Estimates for ideal, clean interfaces

[ML-estimated r²SCAN+rVV10] tetragonal MoSi₂(101)/orthorhombic PbCl₂(101) interface (remark: this method failed a lab check: work of separation): separation work = 0.9 J m⁻²
[ML-estimated r²SCAN+rVV10] hexagonal TaB₂(101̄2)/cubic ScPtSb(100) interface (remark: this method failed a lab check: work of separation): separation work = 3 J m⁻²